crystal	symmetry	system	method	remark	result
monoclinic Ba<sub>2</sub>BiTaO<sub>6</sub>	-	-	ML-HSE	-	predicted E<sub>gap</sub> 3.39 eV
BaPr<sub>3</sub>Cu<sub>4</sub>	Pmmm, No. 47	-	ML-r²SCAN+rVV10	-	Drude plasma frequency 3.87 eV
monoclinic V<sub>2</sub>O<sub>5</sub> (001)/palmierite-type Ba<sub>3</sub>V<sub>2</sub>O<sub>8</sub> (01-12) heterostructure	-	-	ML-r²SCAN+rVV10 with HSE06 band edges	-	valence-band edge of V<sub>2</sub>O<sub>5</sub> above that of Ba<sub>3</sub>V<sub>2</sub>O<sub>8</sub> -1.79 eV
single-layer BiOI on a NiSi<sub>2</sub> (110) electrode	-	-	ML-r²SCAN+rVV10 with HSE06 band edges	this method failed a lab check	electron Schottky barrier -0.22 eV
Ac<sub>3</sub>NpO<sub>7</sub>	P23, No. 195	-	ML-r²SCAN+U	-	electron effective mass m* 19.1 mₑ
In (101)/LaScO<sub>3</sub> (100) (orthorhombic perovskite structure) stack	-	-	ML-r²SCAN+rVV10 with HSE06 band edges	-	electron Schottky barrier 2.09 eV
Cd<sub>2</sub>GeP<sub>4</sub>	Pnma, No. 62	Si<sub>P</sub>	ML-r²SCAN with HSE06 band edges	further charges may be stable	(1+/0) charge transition level above the VBM 0.03 eV
Tl3VSe4	Pnma	Se vacancy, in the growth that favours it most	ML-r²SCAN with HSE06 band edges	further charges may be stable	formation energy (E<sub>F</sub> = E<sub>g</sub>/2) 1.25 eV
TlAuHfO5	P-3	-	ML-r²SCAN	-	enthalpy of formation -1.60 eV atom⁻¹
Tl<sub>2</sub>Ag<sub>2</sub>TiSe<sub>4</sub>	C222, No. 21	temperature: 300	ML-r²SCAN+rVV10	-	direction-averaged phonon thermal conductivity of the isotopically pure crystal at 300 K from the Boltzmann transport equation with r2SCAN 0.295 W m-1 K-1
amorphous Ta53Si27Al20 oxynitride with 32% N	-	-	ML-r²SCAN+rVV10	a learned potential made the glass	modulus of elasticity in tension 127 GPa
largely disordered NbTl on amorphous Al2O3	-	-	ML-r²SCAN	a learned potential made the glass	unrelaxed W<sub>sep</sub> 0.76 J/m2
Sc3PTe2	I4/mmm	(001) surface	ML-r²SCAN+rVV10	-	work function φ 3.71 eV
Zn3Ag2CO6	Pna21	(100) surface, from the bulk band edges	ML-HSE	-	ionization energy 6.63 eV
BaB<sub>2</sub>Se<sub>6</sub>	Cmce, No. 64	P<sub>Se</sub>	ML-r²SCAN with HSE06 band edges	further charges may be stable	(0/1-) charge transition level above the VBM 1.13 eV
Sn (100)/MgF<sub>2</sub> (100) (rutile structure) stack	-	-	ML-r²SCAN+rVV10	this method failed a lab check	reversible work per unit area to separate the interface into two free surfaces 0.22 J/m2
NaCr<sub>5</sub>TeSe<sub>2</sub>S<sub>8</sub>	Pba2, No. 32	-	ML-r²SCAN	-	predicted E<sub>gap</sub> 0.00 eV
hexagonal NbSi<sub>2</sub> (0001)/trigonal Te (10-10)	-	-	ML-r²SCAN+rVV10	this method failed a lab check	work per unit area to separate the interface into two free surfaces 1.58 J/m2
AgNbTeO<sub>6</sub>	P-31c, No. 163	-	ML-r²SCAN	-	predicted E<sub>gap</sub> 0.88 eV
ordered Be<sub>2</sub>Al<sub>0.25</sub>In<sub>0.75</sub>W<sub>2</sub>N<sub>5</sub>	R3m, No. 160	-	ML-r²SCAN	-	predicted E<sub>gap</sub> 0.88 eV
Y3Co13B2	P6/mmm	-	ML-r²SCAN	-	modulus of elasticity in shear 61 GPa
amorphous Ta54Ti27Nb19 oxide	-	-	ML-r²SCAN+rVV10	a learned potential made the glass	E<sub>form</sub> -3.06 eV atom⁻¹
AuSnPSe<sub>3</sub>	P-1, No. 2	interchange of one Au atom and one Sn atom, charge: 0	ML-r²SCAN+rVV10	-	close anti-site pair energy 0.85 eV
junction between PbHfO<sub>3</sub> and SrHfO<sub>3</sub> (substrate: KTaO<sub>3</sub>(001))	-	-	an ML model of a dielectric-dependent hybrid+SOC	this method failed a lab check	valence-band edge of PbHfO<sub>3</sub> above that of SrHfO<sub>3</sub> 1.16 eV
Cd/AlGaN<sub>2</sub> (000-1) interface	-	-	ML-r²SCAN	-	interfacial energy γ 1.67 J/m2
amorphous 44.4ZrO<sub>2</sub>-44.4HfO<sub>2</sub>-11.1Al<sub>2</sub>O<sub>3</sub> (mol%)	-	-	ML-r²SCAN	a learned potential made the glass	static dielectric constant 19.1
a-Al<sub>2</sub>O<sub>3</sub>/GaTi interface, interfacial oxygen 4.5 nm⁻²	-	-	ML-r²SCAN	a learned potential made the glass; this method failed a lab check	WF_eff 4.31 eV
CaF2	Fm-3m	S on F's site	ML-r²SCAN with HSE06 band edges	further charges may be stable	(0/1-) charge transition level above the VBM 4.78 eV
CsRbHgI<sub>4</sub>	I-42m, No. 121	-	ML-r²SCAN+rVV10	-	electron effective mass m* 0.42 mₑ
Sc<sub>2</sub>Hf<sub>3</sub>Ir<sub>3</sub>Cu<sub>2</sub>Au<sub>2</sub>Zn<sub>3</sub>	Imm2, No. 44	(010) slab	ML-r²SCAN	-	surface energy σ 1.61 J/m2
SrGe/6H-SiC (000-1) interface	-	-	ML-r²SCAN with HSE06 band edges	this method failed a lab check	electron Schottky barrier 2.28 eV
Bi3TiF13	P63/mcm	-	ML-r²SCAN	-	hole effective mass 1.52 mₑ